At the ML-DFT (r2SCAN) level, YRu$_2$ (No. 227) shows a C$_{abs}$/V of a small sphere in water (400–700 nm) of 10.9 μm²/μm³.